cubic YPt3(110) on a cubic KI(100) substrate
functional: ML-r2SCAN+rVV10
remark: this method failed a lab check
separation work: 0.9 J m-2

K2Hf3CoRh2Se8 in Ibam
functional: ML-r2SCAN+rVV10
modulus of elasticity in shear: 24 GPa

crystalline WNiN2/a-HfO2 interface
functional: ML-r2SCAN meta-GGA
remark: a learned potential made the glass
unrelaxed interfacial separation energy per unit area: 2.1 J m-2

FeSe2 in Pnnm, No. 58, N_Se
functional: ML-r2SCAN with HSE06 band edges
remark: further charges may be stable
acceptor level (0/-) above Ev: 1.0 eV

monolayer α-In2Se3 (tetrahedral In down) on Td-MoTe2
functional: ML-r2SCAN+rVV10
unrelaxed separation energy per unit area: 0.2 J m-2

Lu2PdSi3 in P2_1/m, No. 11, (001) face
functional: ML-RPBE
adsorption energy of atomic hydrogen at the GGA-RPBE level: -0.2 eV

Sn(100)/scheelite-type HfGeO4(112)
functional: ML-r2SCAN+rVV10 with HSE06 band edges
Ec − EF at the interface: 2.9 eV

ZnS0.375Te0.625/In0.3125Al0.3125Ga0.375As heterojunction, coherently strained to (001)-oriented In0.96Ga0.04P
functional: ML-HSE06 + SOC
remark: this method failed a lab check
conduction-band offset (In0.3125Al0.3125Ga0.375As minus ZnS0.375Te0.625): -0.5 eV

Ba3Hf5Ge2RuO11 in P6_3mc, No. 186
functional: ML-r2SCAN meta-GGA
incompressibility: 140 GPa

amorphous Sb26Ge16S44Te14
functional: ML-r2SCAN+rVV10
remark: a learned potential made the glass
Young's modulus of elasticity: 20 GPa

ZrNi5 in F-43m, No. 216
functional: ML-r2SCAN, quasi-harmonic to first order
average linear CTE at 300 K (r2SCAN): 10 10⁻⁶/K

tetragonal BaTe2(101) on a hexagonal Ru(10-10) substrate
functional: ML-r2SCAN+rVV10
remark: this method failed a lab check
separation work: 2.4 J m-2

Hg4BeTe5 in I-4, No. 82, Li_i
functional: an ML model of the study of a defect (r2SCAN+rVV10, against HSE06's band edges)
remark: further charges may be stable
defect formation energy at mid-gap under the most favorable growth conditions: 0.3 eV

P42/nmc HfO2(100) on Pm-3m K3OI(100)
functional: ML-r2SCAN+rVV10 with HSE06 band edges
valence-band offset (HfO2 minus K3OI): -1.3 eV

Ag2Bi2As2Pb2Se4S5 in P-1, No. 2
functional: ML-r2SCAN meta-GGA
hole mass: 1.0 m_e

Ca4MgSe5 in R-3m, No. 166, at T = 300 K
functional: ML-r2SCAN+rVV10
lattice thermal conductivity without isotope scattering: 7 W/mK